A fitted model's guesses for known or invented materials (not calculations):

Calculations on tetragonal Au3IrHf2 (P4mm, #99) with ML-r2SCAN meta-GGA yield a bulk modulus K of 185 GPa. Calculations on Ge3Bi2Sb4Te3 (P1) with ML-r2SCAN+D4 yield a formation energy from the elements of 0.00 eV/atom. Calculations on the (103) surface of ScNbSi (I4/mmm) with ML-RPBE yield a ΔE_H (RPBE) of -1.01 eV. Calculations on Ga(010) on Ca-ended CaZrO3(010) (orthorhombic perovskite structure) with ML-r2SCAN+rVV10 (remark: this method failed a lab check) yield a work of separation of 1.01 J m⁻². With ML-r2SCAN with HSE06 band edges, we obtain for the Nb_Ti defect in orthorhombic barium tetratitanate (Pmmn, #59) (remark: further charges may be stable) a (1+/0) CTL above the VBM of 3.89 eV. Calculations on orthorhombic Ni6Mg5Si (Immm, #71) with ML-r2SCAN meta-GGA yield a formation energy from the elements of -0.21 eV/atom. With ML-r2SCAN meta-GGA, we obtain for tetragonal Zn12Hf (I4/mmm, #139) an elastic shear modulus of 64 GPa. With ML-r2SCAN+rVV10 with HSE06 band edges, we obtain for Pd (001) on a Li-terminated LiAlO2 (101) (γ-LiAlO2 structure) substrate an n-SBH of 3.20 eV. With ML-r2SCAN+D3, we obtain for a-As0.34Te0.41S0.25 (remark: a learned potential made the glass) a ΔE_f of 0.04 eV/atom. Calculations on R-3c MgCO3(10-14) on P-43m Cu3NbSe4(110) with ML-r2SCAN+rVV10 with HSE06 band edges yield a valence-band offset (MgCO3 minus Cu3NbSe4) of -3.57 eV. Calculations on Ce2Rh3Ge5 (Ibam) with ML-r2SCAN meta-GGA yield an elastic shear modulus of 53 GPa. With ML-r2SCAN+rVV10 with HSE06 band edges, we obtain for Cmce BaSiN2(010) on I-42d ZnCN2(110) a valence-band offset (BaSiN2 minus ZnCN2) of 3.13 eV.